Machine-learning estimates, not calculations

According to ML-r2SCAN+rVV10, Zr₃O (0001) deposited on Pt (100) has a separation work of 6.6 J/m2.

At the ML-r2SCAN+rVV10 level, HfMo₂ (111) deposited on TbHg (111) shows a separation work of 4 J/m2.

At the ML-r2SCAN+rVV10 level, Cmcm BaPd(010) on Fm-3m HfN(100) shows a separation work of 0.8 J/m2.

At the ML-r2SCAN+rVV10 level, CoGe (100) deposited on Li (110) shows a separation work of 2.4 J/m2.

According to ML-r2SCAN+rVV10, Pd₃Sn (111) deposited on SrCaSi (001) (remark: this method failed a lab check: work of separation) has a separation work of 2 J/m2.

At the ML-r2SCAN+rVV10 level, InP (111)A deposited on Ag₂BaSnSe₄ (010) shows a separation work of 1 J/m2.

According to ML-r2SCAN+rVV10, CuPN₂ (110) deposited on YI₃ (0001) has a separation work of 0.3 J/m2.

According to ML-r2SCAN+rVV10, ScPt (110) deposited on TiO₂ (100) [P4₂/mnm] (remark: this method failed a lab check: work of separation) has a separation work of 1.5 J/m2.

At the ML-r2SCAN+rVV10 level, LaRh₂ (110) deposited on AlP (110) (remark: this method failed a lab check: work of separation) shows a separation work of 2.3 J/m2.

According to ML-r2SCAN+rVV10, Mg (0001)/Ta-terminated Ta₂B (001) (remark: this method has passed no lab check, and failed one on pairs that react) has an ideal work of separation (W_sep) of 2.4 J/m2.

At the ML-r2SCAN+rVV10 level, I-4 ZnGa2S4(100) on Ibam Ba2ZnBi2(010) shows a separation work of 0.6 J/m2.

According to ML-r2SCAN+rVV10, Bi₂Sn₂O₇ (110) deposited on ferroelectric orthorhombic ZrO₂ (110) has a separation work of 1.6 J/m2.

According to ML-r2SCAN+rVV10, Sb₂Se₃ (100) deposited on ZnSe (110) has a separation work of 0.3 J/m2.

According to ML-r2SCAN+rVV10, Ti₂AlN (101̄0) deposited on BaZnOS (110) (remark: this method failed a lab check: work of separation) has a separation work of 1.9 J/m2.

According to ML-r2SCAN+rVV10, hexagonal Co (101̄0) deposited on LaSe (100) has a separation work of 2.2 J/m2.

According to ML-r2SCAN+rVV10, Zr₅Al₃C (0001) deposited on Ge₂As₂Te₅ (0001) (remark: this method failed a lab check: work of separation) has a separation work of 2.4 J/m2.